Estimates for ideal, clean interfaces

## Fm-3m HfC(100) on Pm-3m NdCd(111)
estimated r2SCAN+rVV10 results
work of separation: 1.9 J/m²

## tetragonal CuAl₂(101) on top of tetragonal Hf₃Si₂(111)
estimated r2SCAN+rVV10 results
work of separation: 3.19 J/m²

## Cmcm ZrSi2(021) on Pm-3m HfIr3(110)
estimated r2SCAN+rVV10 results
work of separation: 5.29 J/m²

## monoclinic HfTe₃(001) on top of matlockite-type PbBrF(001)
estimated r2SCAN+rVV10 results
remark: this method failed a lab check: work of separation
work of separation: 0.21 J/m²

## cubic SrHg(111) on top of tetragonal PrOI(001)
estimated r2SCAN+rVV10 results
remark: this method failed a lab check: work of separation
work of separation: 0.34 J/m²

## La(001)/Al-terminated Ti₂AlN(0001) stack
estimated r2SCAN+rVV10 results
remark: this method has passed no lab check, and failed one on pairs that react
work of separation: 2.11 J/m²

## orthorhombic MgSiN₂(100) on top of rhombohedral RbTmS₂(101̄1)
estimated r2SCAN+rVV10 results
work of separation: 1.03 J/m²

## triclinic HfZrO₄(101) [baddeleyite (-101)] on top of rhombohedral MgCN₂(011̄2)
estimated r2SCAN+rVV10 results
work of separation: 1.58 J/m²

## hcp Er(101̄0) on top of orthorhombic CrB(010)
estimated r2SCAN+rVV10 results
work of separation: 3.98 J/m²

## hexagonal Ru(101̄0) on top of rhombohedral LiPb(112̄0)
estimated r2SCAN+rVV10 results
work of separation: 2.66 J/m²

## full-Heusler Co₂MnAl(111) on top of tetragonal Pt₂Si(112)
estimated r2SCAN+rVV10 results
work of separation: 3.9 J/m²

## hexagonal Cr₂AlC(0001) on top of trigonal GaPO₄(101̄0)
estimated r2SCAN+rVV10 results
remark: this method failed a lab check: work of separation
work of separation: 1.42 J/m²